According to ML-r2SCAN meta-GGA, SrYO(BO3) (space group Pnma, No. 62) (T/K = 300) has a median heat-carrier speed of 2.91 km s⁻¹.
At the ML-r2SCAN meta-GGA level, K6U3TeMo2O21 (space group Cc, No. 9) (T/K = 300) shows a median heat-carrier speed of 2.24 km s⁻¹.
At the ML-r2SCAN meta-GGA level, ZnSiSnPtO7 (space group C2, No. 5) (T/K = 300) shows a median heat-carrier speed of 3.29 km s⁻¹.
According to ML-r2SCAN meta-GGA, LuTaO4 (space group Pbcn) (at 300 K) has a median heat-carrier speed of 2.47 km s⁻¹.
At the ML-r2SCAN meta-GGA level, GaNbO4 (space group Pnc2, No. 30) (T/K = 300) shows a median heat-carrier speed of 3.30 km s⁻¹.
At the ML-r²SCAN+rVV10 level, RbCdBr3 (space group Pnma) (at 300 K) shows a median heat-carrier speed of 1.37 km s⁻¹.
At the ML-r²SCAN+rVV10 level, MgBeTe2 (space group I-42d, No. 122) (T/K = 300) shows a median heat-carrier speed of 2.09 km s⁻¹.
According to ML-r2SCAN meta-GGA, CsRb2KV2O7 (space group C2/m, No. 12) (T/K = 300) has a median heat-carrier speed of 1.83 km s⁻¹.
At the ML-r2SCAN meta-GGA level, LaDy3Se6 (space group Cmce, No. 64) (T/K = 300) shows a median heat-carrier speed of 1.86 km s⁻¹.
According to ML-r²SCAN+rVV10, Ba6In2SnSe6O3 (space group P-1, No. 2) (T/K = 300) has a median heat-carrier speed of 1.65 km s⁻¹.
According to ML-r2SCAN meta-GGA, Y6IrO12 (space group R-3, No. 148) (T/K = 300) has a median heat-carrier speed of 3.30 km s⁻¹.
According to ML-r2SCAN meta-GGA, BaPtF6 (space group R-3m, No. 166) (T/K = 300) has a median heat-carrier speed of 1.86 km s⁻¹.
At the ML-r2SCAN meta-GGA level, CdAs2O6 (space group C2/c, No. 15) (T/K = 300) shows a median heat-carrier speed of 2.11 km s⁻¹.
At the ML-r²SCAN+rVV10 level, BaSr2Sb2 (space group P-3m1, No. 164) (T/K = 300) shows a median heat-carrier speed of 1.71 km s⁻¹.
At the ML-r2SCAN meta-GGA level, YHo3Br4O8 (space group Cc) (at 300 K) shows a median heat-carrier speed of 2.10 km s⁻¹.
At the ML-r2SCAN meta-GGA level, Ca2TiZrSi2O10 (space group P-1) (at 300 K) shows a median heat-carrier speed of 3.36 km s⁻¹.